Surrogate-model predictions

{"formula": "PbTiO3(100) [P4mm] covered by YbPd(111) [Pm-3m]", "xc": "ML-r2SCAN+rVV10", "remark": "this method failed a lab check: work of separation", "work of separation [J/m²]": 2}
{"formula": "Ti3AlN(100) [Pm-3m] covered by Hf3AlN(001) [Cmcm]", "xc": "ML-r2SCAN+rVV10", "work of separation [J/m²]": 3.5}
{"formula": "Ba2PdF6(100) [Cmce] covered by KPrO2(0001) [R-3m]", "xc": "ML-r2SCAN+rVV10", "work of separation [J/m²]": 0.77}
{"formula": "HfH2(101) [I4/mmm] covered by Nb5B6(010) [Cmmm]", "xc": "ML-r2SCAN+rVV10", "work of separation [J/m²]": 3.19}
{"formula": "ZnSe(110) [F-43m] covered by TiSb2(110) [I4/mcm]", "xc": "ML-r2SCAN+rVV10", "remark": "this method failed a lab check: work of separation", "work of separation [J/m²]": 0.81}
{"formula": "HgCdTe2(100) [P-4m2] [zincblende (110)] covered by YPt2(110) [Fd-3m]", "xc": "ML-r2SCAN+rVV10", "remark": "this method failed a lab check: work of separation", "work of separation [J/m²]": 1.76}
{"formula": "FeNi3(110) [Pm-3m] covered by CoGa(111) [Pm-3m]", "xc": "ML-r2SCAN+rVV10", "work of separation [J/m²]": 4.74}
{"formula": "ZnSe(110) [F-43m] covered by AgBr(100) [Fm-3m]", "xc": "ML-r2SCAN+rVV10", "work of separation [J/m²]": 0.38}